{"compound": "MgTh4(AsO4)6", "space_group": "P1, No. 1", "method": "ML-r2SCAN", "bulk modulus B [GPa]": 82}
{"compound": "MgAl2C2(0001) on top of CaF2(111)", "method": "ML-r2SCAN+rVV10", "remark": "this method failed a lab check", "ideal work of separation [J m⁻²]": 0.60}